# Neural-network predictions for possibly hypothetical materials (not simulated directly)

Zr7CuAgHg2Se in P4/mmm by ML-r²SCAN → reflectance (550 nm) 52.9 %
RbSr₂Al₆Zn₆ in C2, no. 5 by ML-r²SCAN → reflectance (550 nm) 61.4 %
Pr₅Al₃Ga₂Si₃Bi₅ in R3̄m, no. 166 by ML-r²SCAN → reflectance (550 nm) 52.4 %
NbMnC in P3m1, no. 156 by ML-r²SCAN → reflectance (550 nm) 52.0 %
YMgRh2In4 in Amm2 by ML-r²SCAN → reflectance (550 nm) 49.6 %
Y₃Co₂W₂N₃ in I4/mmm, no. 139 by ML-r²SCAN → reflectance (550 nm) 43.4 %
Ca₃PdGa₃Sn₂ in P6̄2m, no. 189 by ML-r²SCAN → reflectance (550 nm) 59.5 %
Pd₅AgMg₄ in P4/mmm, no. 123 by ML-r²SCAN → reflectance (550 nm) 61.2 %
NbTi₃ in Pmmn, no. 59 by ML-r²SCAN → reflectance (550 nm) 59.9 %
Sn₃HfZn₈ in P3m1, no. 156 by ML-r²SCAN → reflectance (550 nm) 69.9 %
Ca₂Ni₂BiAs in P6̄m2, no. 187 by ML-r2SCAN+rVV10 → reflectance (550 nm) 43.1 %
EuFe₄N₁₂ in Im3̄, no. 204 by ML-r²SCAN → reflectance (550 nm) 40.6 %
NdRhAg in P6̄2m, no. 189 by ML-r²SCAN → reflectance (550 nm) 56.3 %
Zr2Al3Sn4 in P63/mmc by ML-r²SCAN → reflectance (550 nm) 59.9 %
LaGeC₂ in Cc, no. 9 by ML-r²SCAN → reflectance (550 nm) 41.0 %
TiCoPdGa in C2/m, no. 12 by ML-r²SCAN → reflectance (550 nm) 53.1 %
Ta₂WSi₂ in P4/mbm, no. 127 by ML-r²SCAN → reflectance (550 nm) 50.6 %
HfTi₃In₂B₄ in P6/mmm, no. 191 by ML-r²SCAN → reflectance (550 nm) 48.7 %
La₄P₄Ir₃Rh₈ in P3̄1m, no. 162 by ML-r²SCAN → reflectance (550 nm) 53.2 %
Sr₈La₄In₃Ga₆ in R3̄m, no. 166 by ML-r²SCAN → reflectance (550 nm) 55.6 %
Ba₅Mg₆CuSi₂ in P4/mmm, no. 123 by ML-r²SCAN → reflectance (550 nm) 51.2 %
SrCaMg₂Si₂ in P3̄m1, no. 164 by ML-r²SCAN → reflectance (550 nm) 51.6 %
Ag₂BaSn in P4/mmm, no. 123 by ML-r²SCAN → reflectance (550 nm) 52.5 %
Ba₂Hf₃Ge₂ in P4₃32, no. 212 by ML-r²SCAN → reflectance (550 nm) 44.5 %
Mg5RhPt4 in P4/mmm by ML-r²SCAN → reflectance (550 nm) 66.6 %
La₅BiSe₄ in R3̄m, no. 166 by ML-r²SCAN → reflectance (550 nm) 23.4 %
YHf₄Al₇Ni₄Te₂ in P3m1, no. 156 by ML-r²SCAN → reflectance (550 nm) 47.5 %
Sr₂AuH in Amm2, no. 38 by ML-r2SCAN+rVV10 → reflectance (550 nm) 38.2 %
Nb2S in I4/mcm by ML-r²SCAN → reflectance (550 nm) 57.4 %
Ta₄AgGa in Cmmm, no. 65 by ML-r²SCAN → reflectance (550 nm) 52.8 %
Hf₃IrFe₄ in P4/mmm, no. 123 by ML-r²SCAN → reflectance (550 nm) 52.5 %
Zr2Pd2Si3 in Cmcm by ML-r²SCAN → reflectance (550 nm) 51.1 %